Formula	Space group	Method	Remark	Result
hexagonal PrBr₃(112̄0)/α-GaGeTe(0001) interface	-	ML-r2SCAN+rVV10	this method failed a lab check	interfacial work of separation 0.1 J/m²
LaRhGe₉	P6₃/mmc	ML-r2SCAN meta-GGA	-	shear modulus 40 GPa